Estimated by a model fitted to DFT

ML-estimated r²SCAN+rVV10 gives a Ni3Sn4 (001)/rubidium trisulfide (110) junction (remark: this method failed a lab check: work of separation) an interfacial work of separation of 0.6 J m⁻².
ML-estimated r²SCAN+rVV10 predicts that a magnesium diboride (10-10)/hexagonal molybdenum ditelluride (0001) junction (remark: this method failed a lab check: work of separation) has an interfacial work of separation of 0.94 J m⁻².
ML-estimated r²SCAN+rVV10 gives a CaZnF4 (001)/selenium dioxide (100) junction an interfacial work of separation of 0.5 J m⁻².
ML-estimated r²SCAN+rVV10 predicts that a LiZn (100)/nickel monoboride (010) junction has an interfacial work of separation of 2.97 J m⁻².
ML-estimated r²SCAN+rVV10 gives a hafnium (10-10)/yttrium monoselenide (100) junction an interfacial work of separation of 1.82 J m⁻².
ML-estimated r²SCAN+rVV10 gives a nickel fluoride (100)/indium antimonide (111)A junction an interfacial work of separation of 0.4 J m⁻².
ML-estimated r²SCAN+rVV10 predicts that a hexagonal silicon nitride (10-10)/boron arsenide (110) junction has an interfacial work of separation of 1.62 J m⁻².
ML-estimated r²SCAN+rVV10 gives a zirconium monotelluride (10-11)/Pd2Ge (11-21) junction an interfacial work of separation of 2.66 J m⁻².
ML-estimated r²SCAN+rVV10 predicts that a molybdenum (100)/nickel disilicide (110) junction has an interfacial work of separation of 4.29 J m⁻².
ML-estimated r²SCAN+rVV10 predicts that a beryllium silicon nitride (100)/TlAgTe (101) junction has an interfacial work of separation of 1.04 J m⁻².
ML-estimated r²SCAN+rVV10 predicts that a tantalum digermanide (10-10)/NbIr (101) junction has an interfacial work of separation of 3.67 J m⁻².
ML-estimated r²SCAN+rVV10 gives a Bi3Se4 (0001)/nickel(II) sulfide (11-20) junction an interfacial work of separation of 0.5 J m⁻².